# A fitted model's guesses for known or invented materials (not first-principles results)

| Compound | Space group | Method | Width of the hyperbolic frequency range [eV] |
|---|---|---|---|
| Rh2 Sn1 Y5 | I4/mcm | ML-r2SCAN meta-GGA | 0.000 |